Surrogate-model predictions

Compound, Space group, System, Method, Remark, Result
ZnO, -, Ti–Al complex (Ti_{Zn}–Al_{Zn}), ML-estimated DFT-HSE06, -, binding energy of the complex (energy cost of separating the pair) for neutral pair from neutral constituents -0.54 eV
GaSb, -, "diffusion of interstitial La, 3+ charge state", estimated DFT-r2SCAN, -, migration barrier 1.39 eV
A-La2O3, -, Zn–C complex (Zn_{La}–C_{O}), estimated DFT-HSE06, -, binding energy of the complex (energy cost of separating the pair) for neutral pair from neutral constituents 3.69 eV
MgO, -, "diffusion of interstitial Ba, 2+ charge state", surrogate DFT-r2SCAN, -, migration barrier 1.83 eV
2H-WSe2, -, Mg–La complex (Mg_{W}–La_{W}), estimated DFT-HSE06, -, binding energy of the complex (energy cost of separating the pair) for (La_{W}–Mg_{W}) (q = +1) formed from La_{W} (q = +1) + Mg_{W} (q = 0) 1.7 eV
quartz (SiO2), P3_221, Cu–As complex (Cu_{Si}–As_{O}), ML-estimated DFT-HSE06, -, binding energy of the complex (energy cost of separating the pair) for Fermi energy at mid-gap 4.37 eV
wurtzite BeO, -, "Be-vacancy-assisted migration of Be-site La, 1- charge state", surrogate DFT-r2SCAN, -, migration barrier 2.64 eV
Ge, -, Mn–As complex (Mn_{i}–As_{Ge}), ML-estimated DFT-HSE06, -, binding energy of the complex (energy cost of separating the pair) for Fermi energy at mid-gap -0.08 eV
alpha-Al2O3, R-3c, C on O's site next to Sr on Al's site, ML-DFT-HSE06, shallow levels aren't counted, charge-state transition level (5+/3+) under the CBM 6.24 eV
3C-SiC, F-43m, Ge on Si's site next to interstitial F, ML-DFT-HSE06, -, binding energy of the complex (energy cost of separating the pair) for neutral pair from neutral constituents -0.02 eV
β-Ga2O3, -, "Ga-vacancy-assisted migration of Ga-site Cu, 5- charge state", estimated DFT-r2SCAN, -, migration barrier 1.88 eV
zinc-blende GaAs, F-43m, Ga on As's site next to Ti on Ga's site, ML-estimated DFT-HSE06, shallow levels aren't counted, acceptor ionization energy (0/-) 0.45 eV
rhombohedral LaAlO3, -, vacancy–B complex (V_{La}–B_{Al}), surrogate DFT-HSE06, -, binding energy of the complex (energy cost of separating the pair) for neutral pair from neutral constituents 1.11 eV
zinc-blende Si0.5Ge0.5, -, "K–vacancy complex (K_{i}–V_{Ge}), ordered alloy structure", estimated DFT-HSE06, -, binding energy of the complex (energy cost of separating the pair) for (V_{Ge}–K_{i}) (q = -1) formed from V_{Ge} (q = -2) + K_{i} (q = +1) 1.61 eV
polar orthorhombic HfO2, Pca2_1, Y–Be complex (Y_{Hf}–Be_{Hf}), ML-estimated DFT-HSE06, -, binding energy of the complex (energy cost of separating the pair) for (Be_{Hf}–Y_{Hf}) (q = 0) formed from Be_{Hf} (q = +1) + Y_{Hf} (q = -1) 1.12 eV
GaN, -, I–Be complex (I_{N}–Be_{Ga}), surrogate DFT-HSE06, -, binding energy of the complex (energy cost of separating the pair) for Fermi energy at the conduction band edge 1.7 eV
CuAu-I ordered In0.5Ga0.5As, -, "vacancy–Y complex (V_{Ga}–Y_{Ga}), ordered alloy structure", ML-DFT-HSE06, shallow levels aren't counted, charge-state transition level (2-/3-) referenced to the VBM 0.61 eV
2H-WS2, -, Y–La complex (Y_{W}–La_{W}), ML-DFT-HSE06, shallow levels aren't counted, acceptor ionization energy (0/-) 0.51 eV
alpha-SnO, -, Cl–Y complex (Cl_{i}–Y_{Sn}), surrogate DFT-HSE06, -, binding energy of the complex (energy cost of separating the pair) for (Y_{Sn}–Cl_{i}) (q = +2) formed from Y_{Sn} (q = +1) + Cl_{i} (q = +1) 0.14 eV
zircon-type ZrSiO4, -, Mg–Fe complex (Mg_{Si}–Fe_{Si}), estimated DFT-HSE06, -, binding energy of the complex (energy cost of separating the pair) for (Fe_{Si}–Mg_{Si}) (q = +1) formed from Fe_{Si} (q = +1) + Mg_{Si} (q = 0) 0.72 eV
alpha-quartz GeO2, P3121, F on O's site next to Se on O's site, ML-DFT-HSE06, shallow levels aren't counted, charge-state transition level (2+/+) referenced to the VBM 0.82 eV
rutile SnO2, -, "diffusion of interstitial Lu, 3+ charge state", ML-estimated DFT-HSE06, -, migration barrier 1.41 eV
zinc-blende ZnS, -, "diffusion of interstitial Co, 1- charge state", ML-predicted DFT-HSE06, -, migration barrier 0.7 eV
bixbyite Y2O3, -, "diffusion of interstitial Mn, 1+ charge state", ML-estimated DFT-HSE06, -, migration barrier 0.83 eV